At the ML-r2SCAN+U level, SrNiCo2F8 in P-1 shows an effective mass of electrons of 9 m_e.
At the ML-HSE level, tetragonal RbGaO2 in #122 shows an estimated E_gap of 4.8 eV.
According to ML-r2SCAN+rVV10, BeZnCd3CO7 in P-1 has a ΔEf of -1.6 eV atom⁻¹.
At the ML-r²SCAN level, Al and Mo on each other's sites in Mo3AlC2 in P63/mmc (charge: 0) shows a formation energy of a pair of neighbouring anti-site defects of 1.6 eV.